Within ML-r2SCAN, AgNi2Zn3Zr6 [No. 187] is found to have an imaginary dielectric function ε2 (interband only) at 5 eV of 7.96.
Within ML-r2SCAN, AuIr2 [No. 69] is found to have an imaginary dielectric function ε2 (interband only) at 5 eV of 5.66.
Within ML-r2SCAN, Cr4NbTa [No. 216] is found to have an imaginary dielectric function ε2 (interband only) at 5 eV of 13.0.
Within ML-r2SCAN, Os8ZrPr3Se8 [No. 160] is found to have an imaginary dielectric function ε2 (interband only) at 5 eV of 10.4.
WMg8Ta3 [No. 156] was studied in ML-r2SCAN, where its imaginary dielectric function ε2 (interband only) at 5 eV equals 5.55.
Within ML-r2SCAN, CaAg4Sb2 [R3] is found to have an imaginary dielectric function ε2 (interband only) at 5 eV of 5.68.
Within ML-r2SCAN, Bi4RhPd5 [No. 79] is found to have an imaginary dielectric function ε2 (interband only) at 5 eV of 6.68.
Within ML-r2SCAN, Mo9Ge [P4/n] is found to have an imaginary dielectric function ε2 (interband only) at 5 eV of 17.0.
Within ML-r2SCAN, Al4IrNd [No. 51] is found to have an imaginary dielectric function ε2 (interband only) at 5 eV of 9.6.
SnPt8Bi2 [No. 142] was studied in ML-r2SCAN, where its imaginary dielectric function ε2 (interband only) at 5 eV equals 7.40.
LaGe2Pd3Pt4Rh2W [No. 6] was studied in ML-r2SCAN, where its imaginary dielectric function ε2 (interband only) at 5 eV equals 8.5.
Within ML-r2SCAN, Zn7Ir5La [No. 44] is found to have an imaginary dielectric function ε2 (interband only) at 5 eV of 7.79.